Surrogate-model predictions

{"compound": "V₂C (010) (Pbcn)/CuGaS₂ (101) (I-42d) interface", "method": "ML-estimated r²SCAN+rVV10", "remark": "this method failed a lab check: work of separation", "interfacial work of separation [J m-2]": 2.6}
{"compound": "Rh (110) (Fm-3m)/GaO₂H (100) (Pnma) interface", "method": "ML-estimated r²SCAN+rVV10", "remark": "this method failed a lab check: work of separation", "interfacial work of separation [J m-2]": 0.9}
{"compound": "Ag (001) coating on YF₃ (111) (β-YF3 structure)", "method": "ML-estimated r²SCAN+rVV10", "remark": "this method failed a lab check: a work of adhesion's change between two substrates", "interfacial work of separation [J m-2]": 0.5}
{"compound": "Ag (111) (Fm-3m)/ThRh₃ (110) (Pm-3m) interface", "method": "ML-estimated r²SCAN+rVV10", "interfacial work of separation [J m-2]": 2.7}
{"compound": "I4/mmm Mn2Au(001) on Imm2 Cu2SnTe3(010)", "method": "ML-estimated r²SCAN+rVV10", "interfacial work of separation [J m-2]": 1.8}
{"compound": "BaO (100) (Fm-3m)/RbNdS₂ (10-11) (R-3m) interface", "method": "ML-estimated r²SCAN+rVV10", "interfacial work of separation [J m-2]": 0.3}
{"compound": "Cu₂GeTe₃ (101) (Imm2)/Zr₂Se (010) (Pnnm) interface", "method": "ML-estimated r²SCAN+rVV10", "interfacial work of separation [J m-2]": 2.1}
{"compound": "Cu (110) (Fm-3m)/Nb₃Au (110) (Pm-3n) interface", "method": "ML-estimated r²SCAN+rVV10", "interfacial work of separation [J m-2]": 4.3}
{"compound": "HoTl (111) (Pm-3m)/Cu (100) (Fm-3m) interface", "method": "ML-estimated r²SCAN+rVV10", "interfacial work of separation [J m-2]": 2.4}
{"compound": "GdScO₃ (100) (Pnma)/Cu₃NbSe₄ (110) (P-43m) interface", "method": "ML-estimated r²SCAN+rVV10", "interfacial work of separation [J m-2]": 1}
{"compound": "BaO₂ (001) (I4/mmm)/SrSe (100) (Fm-3m) interface", "method": "ML-estimated r²SCAN+rVV10", "interfacial work of separation [J m-2]": 0.5}
{"compound": "Ti (0001) coating on VN (001) (rock salt structure)", "method": "ML-estimated r²SCAN+rVV10", "remark": "this method has passed no lab check, and failed one on pairs that react", "interfacial work of separation [J m-2]": 3.9}